Surrogate-model predictions for real and hypothetical materials:

Formula, Space group, Functional, Shear elastic modulus [GPa]
Sr3HfFeMo2O13, "Aea2, #41", ML-r²SCAN+U, 59
cerium tungsten nitride CeWN2, "Pnma, #62", ML-r2SCAN meta-GGA, 136